At the ML-r²SCAN level, Li7Ta(SO4)6 [R-3] shows a predicted ∂E_g/∂(ln V) of -0.28 eV. At the ML-r²SCAN level, K2TiO3 [Cmce] shows a Pugh ratio (K/G) of 2.12.